Estimates, from a fitted model

# ML-estimated volume per atom [Å³ per atom]; ML-estimated shear modulus [GPa]; ML-estimated T_m [K]
AlO$_{2}$SeS$_{2}$Cl$_{5}$ (space group P2$_{1}$/c) 25.1, 5.4, 350
Ti$_{6}$Co$_{2}$B 14.16, 77, 1600
Cs$_{2}$KErI$_{6}$ 47.4, 6.0, 970
KRb₆Au₂ClO₆ 24.3, 11.8, 990
Rb₃TbSi₂O₇ 16.74, 34.4, 1600
Sn3Rh5 16.02, 65, 1700
CrGeH$_{11}$C$_{3}$O 10.09, 7.1, 410
SrH$_{12}$Ir$_{5}$ 9.12, 33.9, 860
EuLi$_{4}$Sb$_{2}$ 22.7, 25.4, 1300
ordered K$_{0.5}$Cs$_{1.5}$O 29.6, 7.0, 800
Ba$_{3}$NaPt$_{2}$O$_{9}$ 14.81, 37.1, 1600
Cs$_{2}$SnCl$_{5.19}$Br$_{0.81}$ 31.5, 5.8, 790
MgNdSb 26.8, 37.7, 1700
CaLiO$_{3}$Sr 13.57, 53, 1800
C$_{8}$CoLa$_{4}$N$_{14}$S$_{2}$ 14.33, 30.7, 1300
YGa$_{3}$Tl$_{4}$O$_{12}$ 12.47, 55, 1400
NbNO4 (space group I41/amd) 13.17, 24.4, 810
CoRuF6 12.73, 23.3, 840
Cd$_{5}$AsS (space group Fd$\bar{3}$m) 24.0, 17.7, 870
C$_{9}$F$_{8}$S 12.62, 5.1, 470
Al$_{2}$Ga$_{3}$Ag$_{3}$HgS$_{10}$ 21.7, 22.4, 1200
Fe$_{6}$Cl$_{4}$O$_{13}$ 14.17, 26.0, 880
LiNdTiO$_{4}$ 11.89, 68, 1800
Sr2Co7Br18 27.7, 8.0, 770
TbNiTeH3O7 10.19, 44.9, 1200
Li$_{5}$NbO$_{6}$ 9.08, 61, 1500
TiCu$_{2}$Zn 13.42, 51, 1300
SrGa2O3Se 17.30, 35.5, 1600
Si4TeH8SeCl4 19.54, 5.0, 340
TbGa$_{2}$Cu 17.82, 54, 1300
LaMg2Sn (space group Fm-3m) 26.8, 32.6, 1400
Na$_{4}$S$_{16}$Ge$_{7}$ 23.3, 11.9, 830